Calculated results with some random noise added

At the approximate HSE level, a nearest-neighbor H_{i}–N_{O} pair in HfO2 (space group Pca2_1, orthorhombic) shows a (2-/0) level relative to the valence band maximum of 3.77 eV.

At the approximate r²SCAN level, F migration by the vacancy mechanism in Si2N2O (space group Cmc21) (orthorhombic, on N's site, paired with a vacancy of N, charge +3) (remark: r2SCAN's barrier changed by -0.31 eV from the smaller supercell to the larger, so it may not be converged in the cell's size; The guest and the vacancy have formal charges of one sign, so they may repel, and be kept together only by the definition; At the highest saddle the closed shell isn't the lowest electronic state) shows an Em along [0 1 0] of 4.14 eV.

According to approximate HSE, a nearest-neighbor Si_{Y}–Ge_{Y} pair in cubic O3Y2 has a binding energy (Ge_{Y}⁺ + Si_{Y}²⁺ ⇌ (Ge_{Y}–Si_{Y})³⁺, > 0 is attractive) of 0.19 eV.

At the approximate HSE level, Sn migration by the interstitial mechanism in HfSiO4 (space group I41/amd) (zircon-type, charge +4) shows an Em along [0 0 1] of 1.67 eV.

At the approximate HSE level, Al on Si's site next to B on Si's site in α-quartz SiO2 (space group P3221) (remark: the host may rearrange around Al_Si–B_Si(+1)) shows a binding energy (Al_{Si}⁰ + B_{Si}⁺ ⇌ (Al_{Si}–B_{Si})⁺, > 0 is attractive) of 1.29 eV.

At the approximate r²SCAN level, interstitial Zn (Zn_{i}) diffusion in corundum Al2O3 (space group R-3c, rhombohedral) (charge state +2) shows a migration barrier in all three dimensions of 2.46 eV.

According to approximate HSE, In-vacancy-assisted migration of In-site Fe in bixbyite In2O3 (space group Ia-3, cubic) (charge state -3, unpaired electrons: 5) has a migration barrier in all three dimensions of 1.19 eV.

At the approximate HSE level, a nearest-neighbor V_{Sc}–Si_{Sc} pair in cubic O3Sc2 (space group Ia-3, cubic) (remark: the host may rearrange around Si_Sc–v_Sc(+1)) shows a (2-/+) level relative to the valence band maximum of 1.78 eV.

At the approximate r²SCAN level, Zn-vacancy-assisted migration of Zn-site Si in zinc-blende SZn (space group F-43m, cubic) (charge state 0) shows a migration barrier in all three dimensions of 2.57 eV.

At the approximate HSE level, a nearest-neighbor V_{As}–Zn_{Ga} pair in ZB AsGa (remark: v_As can rearrange into a lower defect) shows a binding energy (neutral pair from neutral constituents, > 0 is attractive) of 1.76 eV.

At the approximate HSE level, a nearest-neighbor V_{Ga}–Li_{Zn} pair in GaInO4Zn (space group P2/m, monoclinic) (chemically ordered alloy) (remark: Li_Zn–v_Ga(-3) can rearrange into a lower defect; Li_Zn–v_Ga(-4) can rearrange into a lower defect; Li_Zn–v_Ga(-4) may not be converged; Li_Zn–v_Ga can rearrange into a lower defect) shows a (4-/3-) level relative to the valence band maximum of 3 eV.

At the approximate HSE level, Mg on Si's site next to P on Si's site in 4H-SiC (space group P63mc) shows a (-/0) level's depth below the conduction band minimum of 2.43 eV.

At the approximate HSE level, a nearest-neighbor H_{i}–Cl_{O} pair in monoclinic O2Zr (space group P2_1/c, monoclinic) shows a binding energy (neutral pair from neutral constituents, > 0 is attractive) of 2.08 eV.

At the approximate r²SCAN level, Ti-vacancy-assisted migration of Ti-site Mo in hcp Ti (space group P6_3/mmc, hexagonal) shows a migration barrier in all three dimensions of 0.07 eV.

At the approximate HSE level, a nearest-neighbor O_{N}–Al_{Ga} pair in wurtzite GaN shows a binding energy (neutral pair from neutral constituents, > 0 is attractive) of -0.05 eV.

According to approximate HSE, a nearest-neighbor Mg_{Ti}–F_{O} pair in rutile (O2Ti) (remark: sensitive to the host's soft mode) has a binding energy (F_{O}⁺ + Mg_{Ti}²⁻ ⇌ (F_{O}–Mg_{Ti})⁻, > 0 is attractive) of 0.31 eV.

At the approximate HSE level, Ag on Cd's site next to P on Te's site in zinc-blende CdTe (space group F-43m) (remark: the host may rearrange around P_Te(+1)) shows a binding energy (Ag_{Cd}⁰ + P_{Te}⁺ + h⁺ ⇌ (Ag_{Cd}–P_{Te})²⁺, > 0 is attractive) of 0.9 eV.

According to approximate HSE, Al on Si's site next to N on Si's site in diamond cubic Si (space group Fd-3m) has a binding energy (Al_{Si}⁻ + N_{Si}⁰ ⇌ (Al_{Si}–N_{Si})⁻, > 0 is attractive) of 0.66 eV.

At the approximate HSE level, a nearest-neighbor V_{O}–N_{O} pair in hexagonal La2O3 (remark: a level of N_O–v_O may be missing) shows a (2-/-) level relative to the valence band maximum of 5.91 eV.

At the approximate HSE level, a nearest-neighbor Ti_{Mo}–Se_{S} pair in 2H-MoS2 (space group P6_3/mmc, hexagonal) shows a (2-/-) level relative to the valence band maximum of 0.04 eV.

According to approximate HSE, a nearest-neighbor V_{Mg}–N_{O} pair in rock-salt MgO (remark: N_O–v_Mg can rearrange into a lower defect) has a binding energy (N_{O}⁻ + V_{Mg}²⁻ ⇌ (N_{O}–V_{Mg})³⁻, > 0 is attractive) of -1.86 eV.

According to approximate HSE, a nearest-neighbor Zn_{Ga}–Be_{Ga} pair in CuAu-I ordered As2GaIn (space group P-4m2, tetragonal) (chemically ordered alloy) has a binding energy (Be_{Ga}⁻ + Zn_{Ga}⁻ ⇌ (Be_{Ga}–Zn_{Ga})²⁻, > 0 is attractive) of 0.25 eV.

According to approximate r²SCAN, Ge migration by the vacancy mechanism in GaSb (space group F-43m) (zinc-blende, on Ga's site, paired with a vacancy of Ga, charge -2) has a migration barrier in all three dimensions of 2.15 eV.

According to approximate HSE, interstitial Na (Na_{i}) diffusion in zinc-blende SeZn (space group F-43m, cubic) (charge state +1) has a migration barrier in all three dimensions of 0.9 eV.